Estimates for ideal, clean interfaces

compound; functional; remark; ideal work of separation [J/m^2]
tetragonal SnO2(110) on a rhombohedral AgScO2(01-12) substrate; ML-predicted r2SCAN+rVV10; -; 2
cubic K2SiF6(111) on a monoclinic Nb2O5(100) substrate; ML-predicted r2SCAN+rVV10; -; 0.3
rutile-type RuO2(110) on a cubic Fe(110) substrate; ML-predicted r2SCAN+rVV10; -; 3.3
hexagonal Cr2AlC(10-10) on a cubic Fe(110) substrate; ML-predicted r2SCAN+rVV10; -; 3.2
orthorhombic ScGe2(010) on a cubic LaSn3(100) substrate; ML-predicted r2SCAN+rVV10; -; 1.8
La(001) on top of VB(101); ML-predicted r2SCAN+rVV10; this method has passed no lab check, and failed one on pairs that react; 2.8
Pm-3m Ni3Si(110) on P63/mmc BaAgSb(10-10); ML-predicted r2SCAN+rVV10; this method failed a lab check: work of separation; 1.8
tetragonal SrS2(112) on a rhombohedral RbErO2(0001) substrate; ML-predicted r2SCAN+rVV10; -; 0.4
orthorhombic PtGe2(010) on a cubic Pd3Sn(111) substrate; ML-predicted r2SCAN+rVV10; -; 2.3
face-centered cubic Th(111) on a face-centered cubic Rh(110) substrate; ML-predicted r2SCAN+rVV10; -; 5.3
Fm-3m Ir(110) on Pm-3n Nb3Sn(111); ML-predicted r2SCAN+rVV10; -; 6.2
orthorhombic CuTe(001) on a cubic BeSe(110) substrate; ML-predicted r2SCAN+rVV10; this method failed a lab check: work of separation; 0.2
cubic RuAl(110) on a monoclinic Cu2GeS3(010) substrate; ML-predicted r2SCAN+rVV10; this method failed a lab check: work of separation; 2.5
Ba(110) on top of C54-type TiSi2(010); ML-predicted r2SCAN+rVV10; this method has passed no lab check, and failed one on pairs that react; 2
P21/c Pb2O3(100) on Pmc21 AlGaN2(100) [wurtzite (11-20)]; ML-predicted r2SCAN+rVV10; -; 1.3
cubic antiperovskite Na3OCl(110) on a monoclinic Ga2Se3(010) substrate; ML-predicted r2SCAN+rVV10; -; 1
hexagonal MoN(10-11) on a tetragonal Zr5Te4(100) substrate; ML-predicted r2SCAN+rVV10; -; 1.3
Sr(111) on top of ZrSi(210); ML-predicted r2SCAN+rVV10; this method has passed no lab check, and failed one on pairs that react; 1.6
D019 Ti3Al(20-21) on a hexagonal Ta2AlC(0001) substrate; ML-predicted r2SCAN+rVV10; -; 5.1
Pm-3m FeRh(111) on P63/mmc K3P(0001); ML-predicted r2SCAN+rVV10; this method failed a lab check: work of separation; 1
monoclinic LuNbO4(110) on a wurtz-stannite AgCd2GaS4(100) substrate; ML-predicted r2SCAN+rVV10; -; 0.9
Cmcm CaAg(001) on Pnma PbBi2S4(001); ML-predicted r2SCAN+rVV10; this method failed a lab check: work of separation; 2
Pnma Sb2S3(100) on Pnma LaGaO3(001); ML-predicted r2SCAN+rVV10; -; 0.4
antifluorite Rh2P(111) on a trigonal MgBe2N2(0001) substrate; ML-predicted r2SCAN+rVV10; this method failed a lab check: work of separation; 1
cubic YPd3(110) on a monoclinic Ta2Se3(10-1) substrate; ML-predicted r2SCAN+rVV10; -; 1.6
Cu(111) on top of anatase-type TiO2(001); ML-predicted r2SCAN+rVV10; this method failed a lab check: a work of adhesion's change between two substrates; 1.1
cubic BaMoO3(100) on an orthorhombic ScSi(010) substrate; ML-predicted r2SCAN+rVV10; -; 2.5
CuAu-type NbIr(101) on a hexagonal Mg(0001) substrate; ML-predicted r2SCAN+rVV10; -; 2.9
cubic YSe(100) on a H-phase Ti2AlN(0001) substrate; ML-predicted r2SCAN+rVV10; -; 2.2
tetragonal TiAl(001) on a tetragonal YB4(001) substrate; ML-predicted r2SCAN+rVV10; -; 5.4
trigonal Ta2C(10-10) on a TaN(10-10) (P-62m) substrate; ML-predicted r2SCAN+rVV10; -; 5.6
orthorhombic YSi(111) on an orthorhombic ScGe(010) substrate; ML-predicted r2SCAN+rVV10; -; 1.7